These calculated values have been blurred a little, so none is exact

Q: What does approximate hybrid DFT (HSE06) give for Al on Y's site next to Si on Y's site in cubic Y2O3 (Ia-3)?
A: The binding energy E_b (isolated defects minus complex) for Fermi energy at mid-gap is 0.62 eV.

Task: estimate the approximate hybrid DFT (HSE06) result for a carbon–oxygen defect pair (C_Si–Oᵢ) in α-quartz SiO₂ (P3₂21) (remark: the host may rearrange around C_Si–O_i(+2)).
Answer: binding energy E_b (isolated defects minus complex) for Fermi energy at the valence band edge 1.53 eV

Q: What does approximate hybrid DFT (HSE06) give for a calcium–yttrium defect pair (CaZr–YZr) in baddeleyite (ZrO₂)?
A: The binding energy E_b (isolated defects minus complex) for (Ca_Zr–Y_Zr)[3-] from Ca_Zr[2-] + Y_Zr[-] is -0.64 eV.

Task: estimate the approximate hybrid DFT (HSE06) result for a lanthanum–lithium defect pair (La_Hf–Liᵢ) in m-HfO₂ (remark: the host may rearrange around La_Hf(+1)).
Answer: binding energy E_b (isolated defects minus complex) for (La_Hf–Liᵢ)[2+] from La_Hf[+] + Liᵢ[+] -0.38 eV